Estimates, from a fitted model

# ML-estimated formation enthalpy [eV per atom]; ML-estimated bulk modulus K [GPa]; ML-estimated melting point [kelvin]; ML-estimated thermal conductivity [W/(m K)]
RbH2Ru (Pm-3m): -0.09 26.0 790 4.75
I3Ge4 (R-3m): -0.19 21.8 610 0.97
K4CoO3: -1.41 37.7 1100 1.84
KDy3BCl13: -2.26 23.5 730 0.65
SbSnBr: -0.44 26.8 650 2.04
Sr2S7: -1.15 35.2 940 1.38
HfRu3: -0.34 237 2400 33.3
Li3KHCl5: -1.86 21.0 610 1.21
Yb2NiS4: -1.63 74 1600 1.77
Fe2C7N2O7: -0.63 25.5 760 5.5
Mg5Pb3: -0.14 38.2 780 4.91
Ca3Pt4: -0.86 104 1700 36.9
K2Si6O13: -3.05 79 1500 2.81
Tm4Ge2S3O7: -2.86 121 1800 2.30
AgSe2: -0.08 56 800 5.9
Br17MgTa3: -1.10 11.1 550 0.62